Estimates for ideal, clean interfaces

Formula & Theory & Remark & Work of interfacial separation [J/m^2] \\
\hline
Fm-3m hafnium nitride (100)/P-3m1 magnesium iodide (01-11) & estimated r2SCAN+rVV10 & this method failed a lab check: work of separation & 0.56 \\
I4/mmm tungsten disilicide (001)/Fd-3m LaMg2(111) & estimated r2SCAN+rVV10 & - & 3.16 \\
F-43m TmNiSb(100)/Fm-3m strontium sulfide (100) & estimated r2SCAN+rVV10 & - & 1.49 \\
Pm-3m YZn(111)/Fm-3m calcium fluoride (111) & estimated r2SCAN+rVV10 & this method failed a lab check: work of separation & 0.75 \\
R-3m PdCoO2(0001) on Pnma Ni3B(010) & estimated r2SCAN+rVV10 & - & 4.78 \\
Cmcm tantalum(V) nitride (001)/P-3m1 Cs2PtC2(10-10) & estimated r2SCAN+rVV10 & - & 0.87 \\
Pnma ZrPtGe(001)/P4/mmm CuAu(110) & estimated r2SCAN+rVV10 & - & 3.18 \\
Fm-3m copper(111)/Cmcm Ca3VN3(010) & estimated r2SCAN+rVV10 & this method failed a lab check: work of separation & 1.28 \\